Estimated by a model fitted to DFT

Within ML-HSE06 hybrid DFT, the W_{Hf}-B_{Hf} associate in monoclinic HfO2 is found to have a binding energy Eb (positive = bound) for (B_{Hf}-W_{Hf}) (q = +2) from B_{Hf} (q = 0) + W_{Hf} (q = +2) of 0.63 eV.
Within surrogate HSE06 hybrid DFT, La on Al's site next to P on O's site in theta-Al2O3 in C2/m (remark: shallow levels aren't counted) is found to have a donor level (+/0) above Ev of 2.86 eV.
Within ML-estimated HSE06 hybrid DFT, the complex formed by an interstitial vanadium atom and Be on the Si site in 4H-SiC in P63mc is found to have a binding energy Eb (positive = bound) for (Be_{Si}-vanadium_{i}) (q = +1) from Be_{Si} (q = -1) + vanadium_{i} (q = +2) of 3.71 eV.
A vacancy of Zr next to interstitial Cr in monoclinic ZrO2 in P21/c was studied in ML-HSE06 hybrid DFT, where its binding energy Eb (positive = bound) for Fermi level in the middle of the gap equals 4.39 eV.
Within ML-HSE06 hybrid DFT, the O_{i}-Na_{i} associate in Si is found to have a binding energy Eb (positive = bound) for (Na_{i}-O_{i}) (q = +1) from Na_{i} (q = +1) + O_{i} (q = 0) of 0.35 eV.